Estimates from a network trained on simulations for known or invented materials.

junction between InGaSb (In fraction 0.3125) and In0.5625Al0.3125Ga0.125Sb grown on GaSb(001); ML-HSE06+SOC (remark: this method failed a lab check); valence band discontinuity ΔEv (positive if higher in the first layer) 0.07 eV
junction between GaAsP (P fraction 0.625) and GaAsSb (Sb fraction 0.4375) grown on GaAs(001); ML-HSE06+SOC (remark: this method failed a lab check); valence band discontinuity ΔEv (positive if higher in the first layer) -0.76 eV
GaAs0.0625Sb0.9375/In0.5625Ga0.4375As0.875P0.125 on InP(110); ML-HSE06+SOC (remark: this method failed a lab check); valence band discontinuity ΔEv (positive if higher in the first layer) 0.88 eV
Al0.8125Ga0.1875P0.75Sb0.25/Al0.6875Ga0.3125As on Al0.875Ga0.125As(001); ML-HSE06+SOC (remark: this method failed a lab check); valence band discontinuity ΔEv (positive if higher in the first layer) 0.12 eV